Estimates, from a fitted model

# ML-estimated band gap [eV]; ML-estimated Young modulus [GPa]
Cs8P6Pd3S18Se | 2.3, 19.8
Y3Zn3Si2P3O7 | 2.5, 151
MnGe2Bi2S6O | 1.6, 51
In0.7Ga0.3Sb | 0.27, 61
HoNaO11Se3Tl2 | 4.2, 50.1
CsSr2ZnHg2.2008O3.0392 | 2.2, 53
SiC0.25Sn0.75 | 0.71, 117
Sb0.98In0.02I3 (R-3) | 2.1, 16.8
ClGdO2 | 3.6, 76
Ag8PbS6 (silver lead sulfide) | 0.9, 34.7
TaHfN3 | 1.7, 364
Fe2O4Te | 2.6, 88
Ge2HgS4SeSr | 2.5, 46.7
CrFS | 1.8, 84
Sm7Er3O15 (samarium erbium oxide) | 4.8, 162
KO8SbW2 | 3.6, 60